A fitted model's guesses (not first-principles results):

1. monolayer TiS3 on TiC(100): ML-r2SCAN+rVV10 unrelaxed work of separation 0.50 J/m²
2. Sb(01-12) contact to 1L-ZrS2: ML-r2SCAN+rVV10 unrelaxed work of separation 0.37 J/m²
3. NbSe2 contact to 1L-PtS2: ML-r2SCAN+rVV10 unrelaxed work of separation 0.31 J/m²
4. Nb2CS2 contact to 1L-SnSe: ML-r2SCAN+rVV10 unrelaxed work of separation 0.43 J/m²
5. monolayer PtSe2 on ZrTe2: ML-r2SCAN+rVV10 unrelaxed work of separation 0.26 J/m²
6. 1T-TaS2 contact to 1L-Bi2Se3: ML-r2SCAN+rVV10 unrelaxed work of separation 0.27 J/m²
7. VS2 contact to 1L-PdSe2: ML-r2SCAN+rVV10 unrelaxed work of separation 0.30 J/m²
8. NbS2 contact to 1L-α-In2Se3 (octahedral In down): ML-r2SCAN+rVV10 unrelaxed work of separation 0.27 J/m²
9. Sb(01-12) contact to 1L-BiOI: ML-r2SCAN+rVV10 unrelaxed work of separation 0.27 J/m²
10. Ag(110) contact to 1L-MoTe2: ML-r2SCAN+rVV10 unrelaxed work of separation 0.80 J/m²
11. monolayer arsenene on Ca2N: ML-r2SCAN+rVV10 unrelaxed work of separation 1.72 J/m²
12. Hf(0001) contact to 1L-WS2: ML-r2SCAN+rVV10 unrelaxed work of separation 2.57 J/m²
13. CoSi2(111) contact to 1L-PdSe2: ML-r2SCAN+rVV10 unrelaxed work of separation 2.07 J/m²
14. Ni(111) contact to 1L-h-BN: ML-r2SCAN+rVV10 unrelaxed work of separation 0.79 J/m²
15. Ag(111) contact to 1L-MoSe2: ML-r2SCAN+rVV10 unrelaxed work of separation 0.71 J/m²
16. monolayer ZrNCl on TaSe2: ML-r2SCAN+rVV10 unrelaxed work of separation 0.23 J/m²
17. VSe2 contact to 1L-SnSe2: ML-r2SCAN+rVV10 unrelaxed work of separation 0.25 J/m²
18. TaN(110) contact to 1L-MoS2: ML-r2SCAN+rVV10 unrelaxed work of separation 1.71 J/m²
19. AuAl2(111) contact to 1L-SnS: ML-r2SCAN+rVV10 unrelaxed work of separation 1.16 J/m²
20. MoSi2(110) contact to 1L-MoSSe (Se side down): ML-r2SCAN+rVV10 unrelaxed work of separation 0.77 J/m²
21. monolayer SnSe on VN(100): ML-r2SCAN+rVV10 unrelaxed work of separation 0.69 J/m²
22. monolayer WSSe (Se side down) on Ni(111): ML-r2SCAN+rVV10 unrelaxed work of separation 1.03 J/m²
23. As(01-12) contact to 1L-InSe: ML-r2SCAN+rVV10 unrelaxed work of separation 0.28 J/m²
24. 1T-TaS2 contact to 1L-h-BN: ML-r2SCAN+rVV10 unrelaxed work of separation 0.28 J/m²
25. NbC(100) contact to 1L-SnO: ML-r2SCAN+rVV10 unrelaxed work of separation 0.66 J/m²
26. Y(0001) contact to 1L-MoS2: ML-r2SCAN+rVV10 unrelaxed work of separation 2.11 J/m²
27. Zr(0001) contact to 1L-MoSe2: ML-r2SCAN+rVV10 unrelaxed work of separation 2.21 J/m²
28. HfTe2 contact to 1L-SnO: ML-r2SCAN+rVV10 unrelaxed work of separation 0.20 J/m²
29. Pd(100) contact to 1L-SnSe: ML-r2SCAN+rVV10 unrelaxed work of separation 2.52 J/m²
30. TaSe2 contact to 1L-ZrSe2: ML-r2SCAN+rVV10 unrelaxed work of separation 0.26 J/m²
31. Ca2N contact to 1L-PdS2: ML-r2SCAN+rVV10 unrelaxed work of separation 2.25 J/m²
32. TaC(100) contact to 1L-MoSi2N4: ML-r2SCAN+rVV10 unrelaxed work of separation 0.48 J/m²